Approximate values: calculated results with some random noise added.

The approximate PBE0 prediction for the transition level above valence band (0/-1) of the B–Ti complex (BMg–TiMg) in magnesia (remark: B_Mg–Ti_Mg can rearrange into a lower defect) is about 6.5 eV.
Method: approximate HSE06; property: transition level above valence band (+2/+1); structure: the As–Be complex (AsN–BeGa) in gallium(III) nitride (remark: As_N–Be_Ga can rearrange into a lower defect); value: about -0.2 eV.
If you need the transition level above valence band (-3/-4) for the Li–Li complex (LiGa–LiGa) in β-gallia (remark: Li_Ga–Li_Ga(-4) may not be converged), approximate r2SCAN gives 2.25 eV.
This section concerns the C–Mg complex (CO–MgHf) in monoclinic hafnium dioxide (P2_1/c), whose transition level above valence band (-2/-4) in approximate PBE0 is about 4.45 eV.
Result for the N–O complex (NO–ON) in sinoite (disilicon dinitride oxide), approximate HSE06 level, transition level above valence band (0/-2): 5.11 eV.
We report the approximate r2SCAN transition level above valence band (0/-1) for the F–F complex (FO–FO) in theta-aluminium oxide (C2/m) as 5.15 eV.
The approximate PBE0 data give the transition level above valence band (+1/0) for S on O's site in alpha-quartz SiO2 (P3221) as 2.08 eV.
Note on the Li–Li complex (LiBe–LiBe) in alpha-beryllia: transition level above valence band (0/-1) with approximate r2SCAN is 0.65 eV.
The approximate r2SCAN prediction for the transition level above valence band (-2/-3) of the Al–vacancy complex (AlSi–VN) in β-silicon nitride (P6_3/m) (remark: at or just beyond a band edge in HSE06) is about 5.6 eV.
Approximate r2SCAN transition level above valence band (+1/0) for a vacancy of Se next to interstitial H in 2H-WSe2 (P63/mmc): 0.98 eV.
